At the ML-DFT (r2SCAN) level, IrMgPd6Pu2Sr4 in P1, No. 1 shows a plasma frequency of 1.72 eV.

At the ML-r2SCAN+rVV10 with HSE06 band edges level, the tetragonal Ca4Sb2O(001)/trigonal HfS2(0001) heterointerface, lattice match 2 shows a valence offset (film less substrate) of 1.75 eV.

At the ML-DFT (r2SCAN) level, Au4LaLi3 in I4/mmm, No. 139 shows a bulk modulus of 63 GPa.

At the ML-DFT (r2SCAN) level, Au4IrNbPt2TiZn5 in Pmmm, No. 47 shows an energy of formation of -0.40 eV per atom.

According to ML-DFT (r2SCAN), Cu3In2LaO6 in P-1, No. 2 has a mean linear thermal expansion at 300 K of 5.2 ppm/K.

According to ML-r2SCAN with hybrid band edges, the amorphous Be0.7Zr0.3O1.3/4H-SiC interface (remark: a learned potential made the glass; this method failed a lab check) has an electron barrier of 1.09 eV.

According to ML-r2SCAN with HSE06's shift, amorphous 37In2O3·47.9SiO2·15.1SnO2 (remark: a learned potential made the glass; this method failed a lab check) has a predicted Tauc gap of 3.10 eV.

At the ML model of a dielectric-dependent hybrid + spin-orbit coupling level, NaSbO3/LaLuO3 on BaZr0.5Ti0.5O3(001) (remark: this method failed a lab check) shows a hole barrier from the first layer into the second of -0.79 eV.

At the ML-r2SCAN+rVV10 level, monolayer PbI2 on RhTe2 shows a unrelaxed work of separation of 0.21 J/m².

At the ML-DFT (r2SCAN) level, HfSiV in Pnma, No. 62 shows a mean linear thermal expansion at 300 K of 6.9 ppm/K.

According to ML-r2SCAN+rVV10 with HSE06 band edges, the HfSiS/1L-PtSe2 contact (remark: this method failed a lab check) has an electron barrier of 0.76 eV.

At the ML-r2SCAN+rVV10 with HSE06 band edges level, the W(110) [Pm-3n]/tetragonal ZrO2(001) contact (remark: this method failed a lab check) shows an electron barrier of 1.30 eV.